At the ML-DFT-r2SCAN level, a-ZrO2-Lu2O3 (molar ratio 75:25) (remark: a learned potential made the glass) shows an ε(0) of 20.2. According to ML-DFT-r2SCAN, a-SiO2-Ga2O3 (molar ratio 83:17) (remark: a learned potential made the glass) has an ε(0) of 5.08. According to ML-DFT-r2SCAN, amorphous In61Sn21Si18 oxide (remark: a learned potential made the glass) has an ε(0) of 13.6. At the ML-DFT-r2SCAN level, a-Nb2O5-ZrO2-SiO2 (molar ratio 37.9:34.5:27.6) (remark: a learned potential made the glass) shows an ε(0) of 16.8. According to ML-DFT-r2SCAN, a-GeO2-Nb2O5-TiO2 (molar ratio 50.6:17.6:31.8) (remark: a learned potential made the glass) has an ε(0) of 13.1. At the ML-DFT-r2SCAN level, amorphous Zr66P18La16 oxide (remark: a learned potential made the glass) shows an ε(0) of 19.1. At the ML-DFT-r2SCAN level, amorphous W10Se64La26 (remark: a learned potential made the glass) shows an ε(0) of 21.2. At the ML-DFT-r2SCAN level, a-ZrO2-BaO (molar ratio 69:31) (remark: a learned potential made the glass) shows an ε(0) of 19.2. At the ML-DFT-r2SCAN level, a-SnO2-GeO2-MgO (molar ratio 58:28:14) (remark: a learned potential made the glass) shows an ε(0) of 12.5. At the ML-DFT-r2SCAN level, amorphous Ga36In33Zn31 oxide (remark: a learned potential made the glass) shows an ε(0) of 13.6. At the ML-DFT-r2SCAN level, a-La2O3-SrO-SiO2 (molar ratio 35.1:52.7:12.2) (remark: a learned potential made the glass) shows an ε(0) of 19.4. According to ML-DFT-r2SCAN, amorphous Al9Se91 (remark: a learned potential made the glass) has an ε(0) of 8.5.